Machine-learning estimates, not calculations

| Crystal | Method | Remark | Work of separation [J/m²] |
|---|---|---|---|
| cubic PbTe(100)/cubic MgS(100) | surrogate r2SCAN+rVV10 | - | 0.35 |
| hexagonal InGaO3(0001)/trigonal Ba5Nb4O15(0001) | surrogate r2SCAN+rVV10 | - | 0.58 |
| cubic ZnS(100)/tetragonal CaMoO4(001) | surrogate r2SCAN+rVV10 | - | 0.81 |
| cubic Sr3SnO(100)/tetragonal YB4(001) | surrogate r2SCAN+rVV10 | - | 4.03 |
| hexagonal LiPd(0001)/rhombohedral ZnTiO3(10-14) | surrogate r2SCAN+rVV10 | this method failed a lab check: work of separation | 2.07 |
| P42/ncm AuBr(001) on P213 RuSi(100) | surrogate r2SCAN+rVV10 | - | 0.67 |
| Im-3m Mo(100) on C2/m Y2Si2O7(110) | surrogate r2SCAN+rVV10 | this method failed a lab check: work of separation | 1.69 |
| tetragonal Gd2BiO2(001)/tetragonal Pd4Se(001) | surrogate r2SCAN+rVV10 | - | 3.7 |